Read every value below as a machine-learned estimate of what the stated method would give, not as a calculation or measurement. Some random noise has been added.

Property: binding energy of the complex for neutral defects (> 0 is attractive); system: a defect pair of an aluminum substitutional on titanium and gold at an interstitial site in anatase titania (I41/amd, tetragonal); ML-HSE06 hybrid DFT value: about 0.74 eV.
Using ML-HSE06 hybrid DFT, we find that the Eb (positive = bound) for neutral pair from neutral constituents for a Ru_i-Pt_i pair in wurtzite zinc(II) oxide (P63mc, No. 186) is about 1.6 eV.
With the ML-HSE06 hybrid DFT functional, the association energy for neutral pair from neutral constituents (energy released on pairing) for Cl on C's site next to interstitial Cl in 4H-SiC (P63mc) works out to about 2.35 eV.
If you need the E_bind for neutral pair from neutral constituents (energy cost of separating the pair) for a Co–Fe defect pair (Co_Zr–Fe_i) in monoclinic zirconia, ML-HSE06 hybrid DFT gives 4.79 eV.
Note on sulfur in an interstitial position next to chlorine in an interstitial position ($\mathrm{S_{i}}$–$\mathrm{Cl_{i}}$) in bixbyite indium oxide (Ia$\bar{3}$, No. 206): binding energy (positive if they attract) (between neutral defects) with ML-HSE06 hybrid DFT is about 2.4 eV.
Evaluating the pairing energy for neutral defects (energy released on pairing) for a complex of a Cl interstitial and a vanadium interstitial in ZB indium(III) phosphide with ML-HSE06 hybrid DFT gives about 1.2 eV.
We consider an oxygen interstitial defect next to a nickel interstitial defect (O_i–Ni_i) in gallium phosphide, for which the ML-HSE06 hybrid DFT binding energy Eb (neutral pair from neutral constituents, positive means attraction) is 1.40 eV.
Property: E_bind (neutral pair from neutral constituents, positive = bound); system: the (Cu_i–Mo_i) defect complex in 3C-SiC; ML-HSE06 hybrid DFT value: 1.4 eV.
In the case of the complex formed by interstitial F and a Mo dopant on a W site in 2H-tungsten(IV) sulfide (P6_3/mmc), the complex binding energy (neutral pair from neutral constituents, positive if bound) from ML-HSE06 hybrid DFT is 1.0 eV.
The binding energy (positive if they attract) (between neutral defects) for the Li-Co pair (Li(Y)–Co(i)) in cubic Y2O3, according to ML-HSE06 hybrid DFT, is 6.1 eV.
If ML-HSE06 hybrid DFT is used for the (Pdᵢ + Hfᵢ) complex in fluorite calcium fluoride, the resulting binding energy (positive if they attract) (between neutral defects) is 2.2 eV.
